Estimates for ideal, clean interfaces

surrogate r²SCAN+rVV10 run on cubic Cu3TaSe4(100)/tetragonal BaMoO4(001) stack finished: work of separation = 0.73 J/m²
surrogate r²SCAN+rVV10 run on α-Pt2Si(112)/tetragonal TaO2(110) stack finished: work of separation = 1.48 J/m²
surrogate r²SCAN+rVV10 run on R-3m NaYS2(0001) on P-3m1 Mg3Sb2(0001) finished: work of separation = 0.82 J/m²
surrogate r²SCAN+rVV10 run on rhombohedral CaGa2As2(11-20)/monoclinic BiSe2(10-1) stack finished: work of separation = 1.03 J/m²